Estimated by a model fitted to DFT

| Formula | Space group | System | Functional | Migration barrier [eV] |
|---|---|---|---|---|
| GaAs | F-43m | diffusion of interstitial silicon, zinc-blende, 1+ charge state | surrogate DFT (r2SCAN) | 0.86 |
| Y2O3 | Ia-3 | diffusion of interstitial copper, bixbyite, 2+ charge state | ML-predicted DFT (r2SCAN) | 1.07 |
| ZrO2 | P42/nmc | V_O-mediated Te_O diffusion, tetragonal, neutral charge state | ML-hybrid DFT (HSE06) | 3.47 |
| CdTe | F-43m | diffusion of interstitial boron, zinc-blende, 1- charge state | surrogate DFT (r2SCAN) | 0.75 |
| BeO | P63mc | diffusion of interstitial indium, wurtzite, 3+ charge state | ML-predicted hybrid DFT (HSE06) | 1.71 |
| BAs | F-43m | Hf migration by the interstitial mechanism, zinc-blende, charge +4 | ML-estimated DFT (r2SCAN) | 2.7 |
| ZnSe | F-43m | S migration by the vacancy mechanism, zinc-blende, on Se's site, paired with a vacancy of Se, charge 0 | ML-predicted DFT (r2SCAN) | 2.25 |
| AlN | P63mc | V_N-mediated Te_N diffusion, wurtzite, 4+ charge state | ML-hybrid DFT (HSE06) | 3.54 |
| Pt | Fm-3m | V_Pt-mediated Re_Pt diffusion, fcc | estimated DFT (r2SCAN) | 1.51 |
| GaP | F-43m | V_P-mediated Te_P diffusion, zinc-blende, 2+ charge state | ML-predicted DFT (r2SCAN) | 2.88 |
| SrTiO3 | I4/mcm | Ta migration by the interstitial mechanism, tetragonal, charge +2 | estimated DFT (r2SCAN) | 2.16 |
| SiC | F-43m | Sc migration by the interstitial mechanism, 3C, charge +1 | estimated hybrid DFT (HSE06) | 2.12 |
| TiSi2 | Fddd | V_Ti-mediated Mg_Ti diffusion, C54 | ML-predicted DFT (r2SCAN) | 4.17 |
| TiO2 | P42/mnm | diffusion of interstitial tin, rutile, 2+ charge state | ML-estimated hybrid DFT (HSE06) | 1.39 |
| ZnTe | F-43m | Fe migration by the interstitial mechanism, zinc-blende, charge +1 | estimated DFT (r2SCAN) | 0.39 |
| La2O3 | P-3m1 | diffusion of interstitial palladium, hexagonal, 2+ charge state | ML-hybrid DFT (HSE06) | 1.52 |